Values estimated by a neural network (not first-principles results)

Ga2SrTe4 (P1) by ML-HSE06 => electronic permittivity 7.67
YbPm3O6 (C2/m) by ML-r2SCAN => electronic permittivity 4.07
V2MnBaNa2O8 (P-3) by ML-HSE06 => electronic permittivity 3.50
V5KS8 (Cm) by ML-HSE06 => electronic permittivity 9.3
ZrSr2BaO5 (Immm) by ML-HSE06 => electronic permittivity 3.70
Cd2Ca3Se2S3 (P63) by ML-r2SCAN => electronic permittivity by r2SCAN 5.45
CH3N2ORb (Pbca) by ML-r2SCAN => electronic permittivity by r2SCAN 2.53
Mg2AsH (I-42d) by ML-r2SCAN => electronic permittivity 6.32
InRb6P3 (P1) by ML-r2SCAN and r2SCAN+rVV10 => electronic permittivity 5.67
RuNa2O5 (Cm) by ML-r2SCAN+rVV10 and HSE06 => electronic permittivity 3.74
Na3Sb (P63/mmc) by ML-r2SCAN => electronic permittivity 7.11
Y4O4S3 (Amm2) by ML-HSE06 => electronic permittivity 5.18
PbTi2O5 (C2) by ML-HSE06 => electronic permittivity 5.14
Ba4Ge2Te5Se3 (P1) by ML-HSE06 => electronic permittivity 6.42
Ti3CaSrO8 (P42/n) by ML-r2SCAN => electronic permittivity by r2SCAN 4.47
CaSiO3 (P21/c) by ML-r2SCAN => electronic permittivity by r2SCAN 2.73
CoZn3Er3Rb3SiSe10 (Cmcm) by ML-HSE06 => electronic permittivity 5.55
ZnMn3O7 (P63) by ML-r2SCAN => electronic permittivity 6.41
Gd2Te3PdO10 (C2/m) by ML-HSE06 => electronic permittivity 4.14
Bi4Sb4O11S (Pc) by ML-r2SCAN => electronic permittivity 5.93
SnIn2Te4 (I-4) by ML-r2SCAN => electronic permittivity by r2SCAN 10.9
AlSiS (R-3m) by ML-HSE06+D3 => electronic permittivity 6.52
Mn3PbCd2O9 (P-1) by ML-r2SCAN => electronic permittivity 7.88
Cd2USc2SiO10 (Pnma) by ML-HSE06, on the structure from r2SCAN => electronic permittivity in HSE06 3.84
Ni5Nb4Rb3Sb3O24 (Pna21) by ML-r2SCAN+U and HSE06 => electronic permittivity 3.85
CaSiTeO6 (P312) by ML-r2SCAN => electronic permittivity by r2SCAN 3.20
NaHSeO4 (P21/c) by ML-r2SCAN => electronic permittivity 2.39
BaCaGeS4 (I-4) by ML-r2SCAN => electronic permittivity by r2SCAN 4.64
K2LiO6 (P63) by ML-r2SCAN => electronic permittivity by r2SCAN 2.71
BaSrTe2 (P21) by ML-r2SCAN and r2SCAN+rVV10 => electronic permittivity 5.47
Ba7Ge4Te5 (P2/c) by ML-HSE06 => electronic permittivity 7.11
Al2CaO4-II by ML-r2SCANh => electronic permittivity 2.73